BaSm2ZnSe5(001) slab (P4mm) | ML-r²SCAN+rVV10 (remark: 4f levels left out) | E_vac − E_VBM 4.31 eV
Rb5O2F(110) slab (Cmcm) | ML-r2SCAN | E_vac − E_VBM 1.75 eV
Ga3Te2Se (C2/m), (001) surface | ML-r²SCAN+rVV10 | E_vac − E_VBM 5.33 eV
Zn3Se2S(100) slab (Cmc21) | ML-r²SCAN+rVV10 | E_vac − E_VBM 6.24 eV